Machine-learning estimates, not calculations

CoSi2 (Fm-3m), Fe migration by the vacancy mechanism, fluorite-type, on Co's site, paired with a vacancy of Co by surrogate r2SCAN → migration barrier 2.58 eV
YF3 (Pnma), N migration by the vacancy mechanism, orthorhombic, on F's site, paired with a vacancy of F, charge -1 by estimated r2SCAN → migration barrier 0.86 eV
rutile SnO2, Ga_i(+1) by surrogate r2SCAN → diffusion barrier 0.7 eV
SiC, O on the C site paired with a C vacancy, q = 0, 3C by ML-estimated HSE06 → long-range migration barrier 4.02 eV
germanium, Ge-site Mo with an adjacent Ge vacancy, q = -1 by surrogate HSE06 → long-range migration barrier 1.5 eV
HfSiO4 (I41/amd), interstitial S diffusion, zircon-type, charge 0 by ML-HSE06 → kinetic barrier to long-range diffusion 0.55 eV
zinc-blende GaP, +1 state of Hf_i by estimated r2SCAN → migration barrier 1.79 eV
zinc-blende ZnTe, substitutional Cu on the Zn sublattice diffusing with a Zn vacancy with charge -1 by ML-predicted HSE06 → diffusion barrier 1.38 eV
hcp Co, N in interstitial configuration by ML-r2SCAN → activation energy for migration 1.09 eV
tetragonal ZrO2, +1 state of diffusing Pt interstitials by surrogate HSE06 → migration barrier 1.69 eV
HfO2 (P21/c), +1 state of I on interstitial sites, monoclinic by surrogate r2SCAN → diffusion barrier 1.74 eV
CaF2, interstitial Te atom in charge state +2, fluorite-type by ML-r2SCAN → diffusion barrier 1.57 eV
ZrSiO4, mobile interstitial S [0], zircon-type by ML-r2SCAN → rate-limiting migration barrier 0.49 eV
MgO (Fm-3m), Re in interstitial configuration carrying total charge +1, rock-salt by ML-r2SCAN → migration barrier 1.38 eV
TiO2 (P42/mnm), P migration by the interstitial mechanism, rutile, charge +3 by surrogate r2SCAN → migration barrier 1.41 eV
BN (F-43m), Br interstitial in the -1 charge state, zinc-blende by ML-r2SCAN → diffusion barrier 2.69 eV
rutile GeO2, interstitial Sb in charge state +1 by surrogate HSE06 → migration energy 1.16 eV
BAs, mobile interstitial Ca with charge +2, zinc-blende by ML-predicted HSE06 → migration enthalpy 2.31 eV
Ga2O3, Au_int in the +3 charge state, β-phase by estimated HSE06 → hopping barrier for long-range diffusion 1.13 eV
Y3Al5O12 (Ia-3d), interstitial S atom in charge state -2, garnet by ML-estimated HSE06 → migration enthalpy 1.13 eV
Si3N4 (P63/m), substitutional O on the N sublattice diffusing with a N vacancy with charge +4, β-phase by estimated HSE06 → migration barrier 3.3 eV
SiO2 (P3221), iron migration by the interstitial mechanism, α-quartz, charge 0 by surrogate HSE06 → energy barrier for diffusion (excluding formation) 0.34 eV
zinc-blende AlAs, Si(Al) diffusing via V(Al) in the -2 charge state by ML-predicted r2SCAN → diffusion barrier 2.31 eV
BeO, Te_O + V_O complex, q = -2, wurtzite by estimated r2SCAN → energy barrier for diffusion (excluding formation) 5.43 eV